Calculated results with some random noise added

- m-hafnia, complex of a magnesium atom occupying a hafnium lattice site and a magnesium atom occupying a hafnium lattice site: approximate HSE06 (remark: the host may rearrange around Mg_Hf–Mg_Hf(0); the host may rearrange around Mg_Hf–Mg_Hf(-1)) trap depth Ec − Et (0/-) 4.48 eV